Predictions of a model fitted to DFT for known or invented materials (not first-principles results).

We ran ML-r2SCAN+U on the (100) surface of Sr7V7ZnPbO32 (P21/c) (from the bulk band edges) and found that its ionization potential (IP) is 6.7 eV. We ran ML-HSE06 on the Sr9B8O7N12 (001) surface (No. 6) (from the bulk band edges) and found that its ionization potential (IP) is 4.3 eV.